Estimated by a model fitted to DFT

We ran ML-HSE06 on a pair made of vanadium incorporated on the silicon sublattice and tellurium incorporated on the carbon sublattice in 4H-SiC and found that its binding energy Eb (energy cost of separating the pair) for (Te_C-vanadium_Si)′ from Te_C× + vanadium_Si′ is 1.11 eV.
When Si at an O site paired with Zr on the Hf site in monoclinic HfO2 [P21/c] is calculated with ML-estimated HSE06, the binding energy (Fermi level at mid-gap) is 0.22 eV.
We ran surrogate HSE06 on substitutional Li on the Ga site paired with substitutional Y on the Ga site at nearest-neighbour distance in wurtzite GaN (remark: shallow levels aren't counted) and found that its thermodynamic -1/-2 level above the valence band is 1.25 eV.
When Te on O's site next to interstitial O in monoclinic Ga2O3 is calculated with ML-HSE06 (remark: shallow levels aren't counted), the E(+3/+2) − E_VBM is 0.95 eV.
When Ge on Al's site next to interstitial Cr in α-Al2O3 is calculated with ML-predicted HSE06 (remark: shallow levels aren't counted), the ε(+3/+2) measured down from the conduction band edge is 5.17 eV.
When a complex of a Fe atom occupying a Zr site and interstitial Cr in monoclinic ZrO2 is calculated with ML-HSE06, the binding energy for Fe_Zr(-1) + Cr_i(+1) → Fe_Zr–Cr_i(0) is 1.23 eV.